Compound	Space group	System	Theory	Remark	Result
Cu15Al2Sc6Mg3Tb4	P3m1, no. 156	-	ML-r²SCAN	-	rigidity modulus 36.9 GPa
In4Na2Si4C4O21	R-3, no. 148	-	ML-r²SCAN	-	hole eff. mass 11.4 m_e
KRb3Br4	Cmmm, no. 65	-	ML-HSE	-	predicted energy gap 5.55 eV
interface of LaGa0.5Sc0.5O3 with NaNb0.75Sb0.25O3 on a (001) CaTiO3 substrate	-	-	an ML model of a dielectric-dependent hybrid+SOC	this method failed a lab check	E_c(NaNb0.75Sb0.25O3) - E_c(LaGa0.5Sc0.5O3) -3.17 eV
Hg6SiMg	P-6m2, no. 187	-	ML-r²SCAN	-	Drude plasma energy ħΩ_p 5.31 eV
zinc pyroarsenate (Zn2As2O7)	P1, no. 1	-	ML-r2SCAN+U	-	rigidity modulus 37.7 GPa
PbTiO3/La0.5Y0.5ScO3 on KTaO3(001)	-	-	an ML model of a dielectric-dependent hybrid+SOC	this method failed a lab check	E_v(PbTiO3) - E_v(La0.5Y0.5ScO3) 1.10 eV
C2H8N4O3	P21/c	(112) surface	ML-r2SCAN+rVV10	-	ionization energy 6.22 eV
Cu9O20V4H2(0 1 -1) surface	P-1, no. 2	from the bulk band edges	ML-r²SCAN	-	ionization energy 6.45 eV
C34H20	C2	interstitial C, in the growth that favours it most	ML-r2SCAN with HSE06 band edges	further charges may be stable	midgap formation energy 2.76 eV
PdGe on In2AsP(001)	-	-	ML-r²SCAN	-	interface energy per unit area 0.71 J m-2
a-Hf-Sr-O (cation ratio Hf:Sr = 52:48)	-	-	ML-r2SCAN with HSE06's shift	a learned potential made the glass; this method failed a lab check	predicted Tauc gap 5.30 eV